{"compound": "orthorhombic Mg₄NbCoAs₄Ir₂", "space_group": "Ibam, #72", "method": "ML-r2SCAN meta-GGA", "reflectance at the local minimum of the reflection spectrum [%]": 36.4}
{"compound": "monoclinic Y₅Ba", "space_group": "Cm, #8", "method": "ML-r2SCAN meta-GGA", "electronic DOS at the Fermi energy [per eV per atom]": 0.87}
{"compound": "orthorhombic Pb₆Mg₆La", "space_group": "Immm, #71", "method": "ML-r2SCAN meta-GGA", "imaginary part of the relative permittivity at 633 nm": 30.6}
{"compound": "tetragonal Cu₂Ba₂TeSF₂", "space_group": "P4mm, #99", "method": "ML-r2SCAN meta-GGA", "formation energy with SOC [eV/atom]": -2.24}
{"compound": "La27Fe12Sb5", "space_group": "C2221", "method": "ML-r²SCAN+rVV10", "predicted SOC-corrected band gap [eV]": 0.00}
{"compound": "Ge3SSe2", "space_group": "P3m1", "system": "In on Ge's site, in the growth that favours it most", "method": "ML-r²SCAN+rVV10 with HSE06 band edges", "remark": "further charges may be stable", "formation energy in the -1 charge state with the Fermi level at the valence band maximum [eV]": 0.81}
{"compound": "trigonal In₂ZnNi₃Hf₂", "space_group": "P3m1, #156", "method": "ML-r2SCAN meta-GGA", "percentage of solar radiation absorbed by an opaque slab [%]": 48.9}
{"compound": "monoclinic Fe₂Cu₂₄O₁₅", "space_group": "C2, #5", "system": "calculated at 300 K", "method": "ML-r²SCAN+U", "lattice thermal diffusivity (D_lat) [mm²/s]": 0.56}
{"compound": "TaCr3Al2C2", "space_group": "P3m1", "method": "ML-r2SCAN meta-GGA", "net magnetization [μ_B/atom]": 0.001}
{"compound": "tetragonal IrVY₂N", "space_group": "P4/mmm, #123", "method": "ML-r2SCAN meta-GGA", "interband imaginary permittivity ε″ at 2 eV": 16.5}
{"compound": "rhombohedral Bi₂Rh₇Ba₃", "space_group": "R3̄m, #166", "method": "ML-r2SCAN meta-GGA", "interband imaginary permittivity ε″ at 0.5 eV": 66}
{"compound": "C2/m Ga₄GeO₈(001)/Pnnm FeSe₂(101)", "method": "ML-r²SCAN+rVV10", "interface dipole [eV]": 0.86}
{"compound": "hexagonal Sc₄AuY", "space_group": "P6̄m2, #187", "method": "ML-r2SCAN meta-GGA", "formation energy with SOC [eV/atom]": -0.35}
{"compound": "LaIr2As2", "space_group": "I4/mmm", "method": "ML-r2SCAN meta-GGA", "bulk modulus divided by modulus of rigidity": 2.90}
{"compound": "hexagonal Ni₈Fe₁₂La₅S₅", "space_group": "P6/mmm, #191", "method": "ML-r2SCAN meta-GGA", "average volume per atom [A^3/atom]": 15.8}
{"compound": "monoclinic Y₂Pt₃Mg", "space_group": "P2/m, #10", "method": "ML-r2SCAN meta-GGA", "reflectance at 550 nm [%]": 53.1}